Within ML-r2SCAN, amorphous Co70W14Bi5B11 (remark: a learned potential made the glass) is found to have a mean bond length of 2.526 Å.
amorphous (Ta2O5)0.802(SiO2)0.198 was studied in ML-r2SCAN+rVV10 (remark: a learned potential made the glass), where its mean bond length equals 1.921 Å.
Within ML-r2SCAN+rVV10, amorphous (MgO)0.675(Ga2O3)0.325 (remark: a learned potential made the glass) is found to have a mean bond length of 1.961 Å.
amorphous Si92S8 oxide was studied in ML-r2SCAN+rVV10 (remark: a learned potential made the glass), where its mean bond length equals 1.619 Å.
amorphous (SiO2)0.75(Ga2O3)0.25 was studied in ML-r2SCAN+rVV10 (remark: a learned potential made the glass), where its mean bond length equals 1.719 Å.
Within ML-r2SCAN+rVV10, amorphous (Y2O3)0.319(SiO2)0.519(Al2O3)0.163 (remark: a learned potential made the glass) is found to have a mean bond length of 2.036 Å.
Within ML-r2SCAN+rVV10, amorphous As70In14Sn14Zn2 oxide (remark: a learned potential made the glass) is found to have a mean bond length of 1.905 Å.
amorphous Hf0.56La0.27Si0.17O0.21N1.103 was studied in ML-r2SCAN+rVV10 (remark: a learned potential made the glass), where its mean bond length equals 2.236 Å.
Within ML-r2SCAN+rVV10, amorphous (In2O3)0.493(ZnO)0.313(SnO2)0.194 (remark: a learned potential made the glass) is found to have a mean bond length of 2.120 Å.
Within ML-r2SCAN+rVV10, amorphous (MgO)0.73(ZrO2)0.27 (remark: a learned potential made the glass) is found to have a mean bond length of 2.063 Å.
Within ML-r2SCAN+rVV10, amorphous Hf53Nb25Ta11Si11 oxide (remark: a learned potential made the glass) is found to have a mean bond length of 2.019 Å.
Within ML-r2SCAN, amorphous Co58P14Ge17Zr11 (remark: a learned potential made the glass) is found to have a mean bond length of 2.584 Å.
amorphous (WO3)0.46(SnO2)0.4(SiO2)0.14 was studied in ML-r2SCAN+rVV10 (remark: a learned potential made the glass), where its mean bond length equals 1.905 Å.
amorphous Ag86Zr14 oxide was studied in ML-r2SCAN+rVV10 (remark: a learned potential made the glass), where its mean bond length equals 2.415 Å.
amorphous Cu74Zr20La6 oxide was studied in ML-r2SCAN+rVV10 (remark: a learned potential made the glass), where its mean bond length equals 2.151 Å.
amorphous (ZnO)0.574(GeO2)0.236(WO3)0.164(In2O3)0.026 was studied in ML-r2SCAN+rVV10 (remark: a learned potential made the glass), where its mean bond length equals 1.923 Å.
Within ML-r2SCAN+rVV10, amorphous Zr0.65Ti0.35O0.839N0.774 (remark: a learned potential made the glass) is found to have a mean bond length of 2.114 Å.
Within ML-r2SCAN+rVV10, amorphous (ZrO2)0.49(TiO2)0.31(SiO2)0.2 (remark: a learned potential made the glass) is found to have a mean bond length of 2.002 Å.
Within ML-r2SCAN+rVV10, a-Nb-Ti-O (cation ratio Nb:Ti = 71:29) (remark: a learned potential made the glass) is found to have a mean bond length of 1.949 Å.
Within ML-r2SCAN, amorphous Ir47B53 (remark: a learned potential made the glass) is found to have a mean bond length of 2.411 Å.
amorphous Nb40Ge21Se39 was studied in ML-r2SCAN+rVV10 (remark: a learned potential made the glass), where its mean bond length equals 2.611 Å.
Within ML-r2SCAN+rVV10, amorphous Mg20Ge8Te45Se27 (remark: a learned potential made the glass) is found to have a mean bond length of 2.588 Å.
amorphous Ge26S54Se20 was studied in ML-r2SCAN+rVV10 (remark: a learned potential made the glass), where its mean bond length equals 2.253 Å.
Within ML-r2SCAN+rVV10, amorphous Sb40Si22Ge7Te31 (remark: a learned potential made the glass) is found to have a mean bond length of 2.693 Å.